These calculated values have been blurred a little, so none is exact

We ran approximate HSE06 hybrid DFT on Ge on Al's site next to a vacancy of N in wurtzite AlN in P63mc and found that its transition level (2-/0) above E_v is 4.97 eV.
We ran approximate HSE06 hybrid DFT on a nearest-neighbor P_In–Mg_In pair in InP (indium phosphide) and found that its E_bind for E_F at the VBM (positive = bound) is 0.41 eV.
We ran approximate HSE06 hybrid DFT on a nearest-neighbor Sc_Mg–N_O pair in MgO (magnesium oxide) and found that its E_bind for N_O• + Sc_Mg• -> (N_O-Sc_Mg)•• (positive = bound) is -0.59 eV.
When La hopping between interstitial positions in garnet Al5Y3O12 (triply positive) is calculated with approximate HSE06 hybrid DFT (remark: r2SCAN's barrier changed by -0.34 eV from the smaller supercell to the larger, so it may not be converged in the cell's size; In r2SCAN a form with the displaced host atom further from the guest, or the host further rearranged, lies up to 0.4 eV below the lowest compact form), the E_mig for 3D diffusion is 1.65 eV.
We ran approximate HSE06 hybrid DFT on a nearest-neighbor Li_i–Ga_Si pair in alpha-quartz SiO2 in P3_221 (remark: Ga_Si–Li_i can rearrange into a lower defect) and found that its E_bind for neutral defects (positive = bound) is 7.18 eV.
When C on N's site next to a vacancy of N in Si2N2O in Cmc21 is calculated with approximate HSE06 hybrid DFT (remark: C_N–v_N can rearrange into a lower defect; v_N(0) can rearrange into a lower defect; v_N can rearrange into a lower defect), the E_bind for C_N′ + V_N× -> (C_N-V_N)′ (positive = bound) is 0.38 eV.
When N on Te's site next to a vacancy of Zn in ZnTe in F-43m is calculated with approximate HSE06 hybrid DFT (remark: N_Te–v_Zn(+2) can rearrange into a lower defect; the host may rearrange around N_Te–v_Zn(+2); N_Te–v_Zn can rearrange into a lower defect), the E_bind for E_F at the VBM (positive = bound) is 0.75 eV.
When Sb hopping between interstitial positions in rutile SnO2 (triply positive) is calculated with approximate r2SCAN meta-GGA, the migration energy barrier along the [1 -1 0] direction is 1.52 eV.
We ran approximate HSE06 hybrid DFT on a nearest-neighbor V_Si–V_Si pair in zinc blende Si0.5Ge0.5 in F-43m (ordered alloy) (remark: v_Si–v_Si(0) can rearrange into a lower defect; v_Si–v_Si can rearrange into a lower defect) and found that its E_bind for neutral defects (positive = bound) is 0.92 eV.
When a nearest-neighbor Si_Sc–N_O pair in cubic Sc2O3 is calculated with approximate HSE06 hybrid DFT, the E_bind for N_O× + Si_Sc• -> (N_O-Si_Sc)• (positive = bound) is 0.71 eV.
When a nearest-neighbor Sc_Hf–F_O pair in ordered Hf0.5Zr0.5O2 in Pc (ordered alloy) is calculated with approximate HSE06 hybrid DFT, the E_bind for F_O× + Sc_Hf′ -> (F_O-Sc_Hf)′ (positive = bound) is 0.16 eV.
We ran approximate HSE06 hybrid DFT on a nearest-neighbor Si_B–Si_B pair in c-BAs and found that its E_bind for Si_B• + Si_B• -> (Si_B-Si_B)•• (positive = bound) is -0.29 eV.